In the case of Cd0.986Te0.755Al0.2072In0.0518 (space group F-43m), the room-temperature ML-estimated index n is 2.91.